Surrogate-model predictions

When Pm-3n Nb3Te(110) on Fm-3m Au(110) is calculated with estimated r2SCAN+rVV10, the work of separation per unit area is 4.2 J/m².